Surrogate-model predictions

Crystal	Symmetry	Case	Functional	Remark	Result
m-HfO2	-	Nb–Si complex (Nb_{Hf}–Si_{O})	ML-estimated HSE06 hybrid DFT	shallow levels aren't counted	(-2/-3) level relative to the valence band maximum 5.14 eV
alpha-GaN	-	vacancy–vacancy complex (V_{N}–V_{N})	ML-estimated HSE06 hybrid DFT	shallow levels aren't counted	(+1/0) level relative to the valence band maximum 2.48 eV
β-Si3N4	P63/m	C on Si's site next to interstitial K	ML-estimated HSE06 hybrid DFT	shallow levels aren't counted	(+1/0) level relative to the valence band maximum 3.14 eV
sapphire (Al2O3)	-	Sc–Be complex (Sc_{Al}–Be_{i})	ML-HSE06 hybrid DFT	shallow levels aren't counted	(-1/-2) level relative to the valence band maximum 7.77 eV
diamond cubic Si	Fd-3m	S–Li complex (S_{Si}–Li_{i})	estimated HSE06 hybrid DFT	shallow levels aren't counted	(+1/0) level relative to the valence band maximum 1.05 eV
cubic AlAs	-	F–C complex (F_{As}–C_{i})	ML-predicted HSE06 hybrid DFT	shallow levels aren't counted	acceptor ionization energy (0/-1) 1.8 eV
antiferrodistortive SrTiO3	-	Cl–Ga complex (Cl_{O}–Ga_{Sr})	estimated HSE06 hybrid DFT	shallow levels aren't counted	(+2/0) level relative to the valence band maximum 3.17 eV
HfSiO4	I41/amd	Nb–H complex (Nb_{Hf}–H_{i})	ML-predicted HSE06 hybrid DFT	shallow levels aren't counted	acceptor ionization energy (0/-1) 4.8 eV